Learned estimates of DFT results for possibly hypothetical materials (not simulated directly).

Mg3Ge9B36C in R3m, no. 160; ML-DFT-r2SCAN; r2SCAN electronic dielectric constant 9.7
GaAlLi6Na4O8 in P-1, no. 2; ML-r2SCAN+U and HSE06; optical permittivity ε_opt 2.61
TaRbSi3O9 in P-6c2, no. 188; ML-PBE0; optical permittivity ε_opt 2.60
Ti7Sn7H22C15O29 in Pbcn, no. 60; ML-DFT-r2SCAN; r2SCAN electronic dielectric constant 3.81
Y(OH)3 (yttrium trihydroxide) in P-1, no. 2; ML-DFT-r2SCAN; optical permittivity ε_opt 2.98
Cs2ThB2O6 in R-3m, no. 166; ML-DFT-r2SCAN; optical permittivity ε_opt 3.06
ScCl3 (scandium trichloride) in Pmma, no. 51; ML-r2SCAN and HSE06; optical permittivity ε_opt 3.11
RbSmGeTe4 in P42mc; ML-DFT-HSE06; optical permittivity ε_opt 6.95
Cd3HgTeS3 in R3m, no. 160; ML-DFT-r2SCAN; r2SCAN electronic dielectric constant 7.41
C8H22I6N2Pb in Pm; ML-DFT-r2SCAN; optical permittivity ε_opt 3.88
Ta9Pa3Gd4K12O42 in Pc, no. 7; ML-DFT-r2SCAN; optical permittivity ε_opt 4.07
RhBiMg2Li2O6 in C2, no. 5; ML-DFT-HSE06; optical permittivity ε_opt 4.77